Formula; Space group; Method; Formation energy [eV/atom]
LaNiAl; Cm; ML-DFT-r2SCAN; -0.52